ML estimates for possibly hypothetical materials (not simulated directly):

With ML-DFT-r2SCAN, we obtain for the (100) surface plane of orthorhombic Ho-Mg compound HoMg3 in No. 62 a work function of 3.45 eV. Calculations on the GaAs/Ga0.6875Al0.3125P heterojunction, (110) orientation, at the in-plane lattice constant of AlP0.875Sb0.125 with ML-HSE06 + spin-orbit coupling (remark: this method failed a lab check) yield a hole barrier from the first layer into the second of 0.74 eV. Calculations on a-Zr0.8Y0.2O1.9 in contact with monolayer WS2 with ML-r²SCAN with hybrid band edges (remark: a learned potential made the glass; this method failed a lab check) yield an electron barrier of 1.82 eV. Calculations on Rb4NaVWO4F8 in P21/m with ML-DFT-HSE06 yield an estimated band gap of 4.70 eV. Calculations on the In0.5Al0.125Ga0.375As/In0.4375Al0.4375Ga0.125As heterojunction, (001) orientation, at the in-plane lattice constant of In0.125Al0.875As with ML-HSE06 + spin-orbit coupling (remark: this method failed a lab check) yield a hole barrier from the first layer into the second of 0.19 eV. Calculations on the (001) surface plane of monoclinic F2 Mn2 S2 in No. 12 with ML-DFT-r2SCAN yield a surface energy of 0.09 J/m2. With ML-r²SCAN+rVV10 with HSE06 band edges, we obtain for Pt(111) on Y2Si2O7(111) an electron barrier of 3.35 eV. Calculations on a LaMg3(100) contact to CaMg2Bi2(0001) with ML-r²SCAN+rVV10 with HSE06 band edges (remark: this method failed a lab check) yield an electron barrier of 0.35 eV. With ML-DFT-r2SCAN, we obtain for a neutral N vacancy in Zr2ON2 in P1 (N-rich) a formation energy of 3.60 eV. Calculations on Hf/CdS(0001) with ML-DFT-r2SCAN yield an interface energy of -1.34 J/m². With ML-DFT-HSE06, we obtain for K3NaRa2F9 in P-3m1 an estimated band gap of 0.00 eV. Calculations on Si0.72Ta0.28O2.14 glass with ML-DFT-r2SCAN (remark: a learned potential made the glass) yield a static dielectric constant of 6.22.